Output of a DFT surrogate (not first-principles results)

an amorphous SiO₂–HfO₂ dielectric stack whose potassium oxide interlayer contains 3.6×10¹⁴ cations per square centimetre was studied in ML-DFT-r2SCAN (remark: a learned potential made the glass; this method failed a lab check; the HfO2 is largely crystalline), where its threshold shift equals -2.10 V.
Within ML-DFT-r2SCAN, tetragonal YGa₃O₆ (space group I4₁/acd, #142) is found to have a hole mass of 3 m_e.